Estimated by a model fitted to DFT

Task: estimate the surrogate DFT-HSE06 result for a Li atom occupying an Al lattice site paired with Be in an interstitial position in alpha-aluminum oxide (remark: shallow levels aren't counted).
Answer: (0/-2) CTL above the VBM 7.12 eV

Task: estimate the estimated DFT-HSE06 result for a Hf vacancy paired with Mn in an interstitial position in monoclinic hafnia (P21/c) (remark: shallow levels aren't counted).
Answer: (+1/-1) CTL above the VBM 1.95 eV

Q: What does ML-DFT-HSE06 give for a La atom occupying a Hf lattice site paired with a Hf vacancy in HZO (Pc) (ordered arrangement of the alloy atoms) (remark: shallow levels aren't counted)?
A: The (0/-1) CTL above the VBM is 1.09 eV.